Estimated by a model fitted to DFT

At the ML-predicted HSE06 level, one Ta atom in place of a host Hf atom directly beside the W-on-Hf substitution in monoclinic HfO2 (remark: shallow levels aren't counted) shows a transition level above valence band (0/-1) of 4.85 eV.
According to surrogate HSE06, P on Si's site next to interstitial K in α-quartz SiO2 (space group P3221) (remark: shallow levels aren't counted) has a ε(+2/0) above the valence band maximum of 4.36 eV.
According to ML-predicted HSE06, a Li_Ga substitution next to a Ni atom at an interstitial site in beta-Ga2O3 (space group C2/m) (remark: shallow levels aren't counted) has a transition level above valence band (0/-1) of 3.65 eV.
According to estimated HSE06, a single Ba atom replacing Si and the Ge-on-Si substitution side by side in Si-I (remark: shallow levels aren't counted) has a position of the +2/+1 level above the VBM of 0.18 eV.